{"formula": "Rb4Mg2SiGeP7", "sg": "P-1", "xc": "ML-r2SCAN+rVV10, without spin-orbit coupling, over all directions", "electron effective mass [mₑ]": 1.28}
{"formula": "YbCoGaO4", "sg": "R3m", "xc": "ML-PBEsol+U", "low-frequency dielectric constant": 13.8}